Surrogate-model predictions

Q: What does estimated r2SCAN+rVV10 give for P-3m1 HfS2(0001) on Fm-3m NaI(110)?
A: The work of separation W_sep is 0.2 J m-2.

Q: What does estimated r2SCAN+rVV10 give for hexagonal SrAs(101̄0) on top of pyrite-type platinum diarsenide (110)?
A: The work of separation W_sep is 1.88 J m-2.

Q: What does estimated r2SCAN+rVV10 give for tetragonal cesium azide (112) on top of cubic perovskite rubidium calcium fluoride (110)?
A: The work of separation W_sep is 0.69 J m-2.

Q: What does estimated r2SCAN+rVV10 give for P42/mnm IrO2(100) on Fm-3m Li3Sb(100) (remark: this method failed a lab check: work of separation)?
A: The work of separation W_sep is 3.11 J m-2.

Task: estimate the estimated r2SCAN+rVV10 result for marcasite-type osmium diantimonide (110) on top of ilmenite-type calcium stannate (101̄4).
Answer: work of separation W_sep 0.73 J m-2

Task: estimate the estimated r2SCAN+rVV10 result for zinc(0001) deposited on Si-terminated trimolybdenum silicide (110) (remark: this method has passed no lab check, and failed one on pairs that react).
Answer: work of separation W_sep 1.88 J m-2

Q: What does estimated r2SCAN+rVV10 give for body-centered cubic sodium(110) on top of tetragonal niobium phosphide (101)?
A: The work of separation W_sep is 1.71 J m-2.

Q: What does estimated r2SCAN+rVV10 give for cobalt(0001) deposited on Ca-terminated calcium zirconate (010) (remark: this method failed a lab check: a work of adhesion's change between two substrates)?
A: The work of separation W_sep is 1.16 J m-2.

Task: estimate the estimated r2SCAN+rVV10 result for R-3m B(01-12) on P4/mbm RbAlF4(001).
Answer: work of separation W_sep 0.33 J m-2

Q: What does estimated r2SCAN+rVV10 give for orthorhombic ZrPtGe(001) on top of tetragonal zirconium dihydride (101)?
A: The work of separation W_sep is 2.49 J m-2.

Q: What does estimated r2SCAN+rVV10 give for hexagonal tantalum disilicide (101̄0) on top of cubic cadmium telluride (100) (remark: this method failed a lab check: work of separation)?
A: The work of separation W_sep is 1.31 J m-2.

Task: estimate the estimated r2SCAN+rVV10 result for ReO3-type uranium trioxide (110) on top of hexagonal SrIn₂P₂(101̄0).
Answer: work of separation W_sep 0.92 J m-2

Task: estimate the estimated r2SCAN+rVV10 result for Im-3m Ta(110) on I4/mmm Ba4Sb2O(001) (remark: this method failed a lab check: work of separation).
Answer: work of separation W_sep 1.35 J m-2

Task: estimate the estimated r2SCAN+rVV10 result for trigonal silver subfluoride (101̄0) on top of cubic iron(II,III) oxide (100).
Answer: work of separation W_sep 1.75 J m-2

Task: estimate the estimated r2SCAN+rVV10 result for orthorhombic SrSn(010) on top of tetragonal copper indium sulfide (101) (remark: this method failed a lab check: work of separation).
Answer: work of separation W_sep 1.14 J m-2

Q: What does estimated r2SCAN+rVV10 give for matlockite-type barium hydride chloride (001) on top of rhombohedral KNdTe₂(101̄1)?
A: The work of separation W_sep is 0.24 J m-2.

Q: What does estimated r2SCAN+rVV10 give for P4/nmm BaHI(001) on Ia-3 AgSbF6(100)?
A: The work of separation W_sep is 0.44 J m-2.

Task: estimate the estimated r2SCAN+rVV10 result for tetragonal Hf₅Te₄(100) on top of rhombohedral nickel carbide (101̄4).
Answer: work of separation W_sep 2.69 J m-2

Q: What does estimated r2SCAN+rVV10 give for hexagonal tantalum diboride (101̄1) on top of bixbyite thulium oxide (110) (remark: this method failed a lab check: work of separation)?
A: The work of separation W_sep is 1.59 J m-2.

Q: What does estimated r2SCAN+rVV10 give for α-Co₂Si(100) on top of cubic Nb₃Pt(100)?
A: The work of separation W_sep is 5.37 J m-2.

Task: estimate the estimated r2SCAN+rVV10 result for MAX-phase Zr₂InN(0001) on top of cubic lithium selenide (111) (remark: this method failed a lab check: work of separation).
Answer: work of separation W_sep 0.8 J m-2

Task: estimate the estimated r2SCAN+rVV10 result for cubic scandium trialuminide (100) on top of tetragonal zinc fluoride (100) (remark: this method failed a lab check: work of separation).
Answer: work of separation W_sep 1.79 J m-2

Q: What does estimated r2SCAN+rVV10 give for cubic LaPd₃(111) on top of hexagonal Al₅C₃N(0001) (remark: this method failed a lab check: work of separation)?
A: The work of separation W_sep is 1.53 J m-2.

Q: What does estimated r2SCAN+rVV10 give for Pm-3n W(110) on Fd-3m ScNi2(110)?
A: The work of separation W_sep is 6.02 J m-2.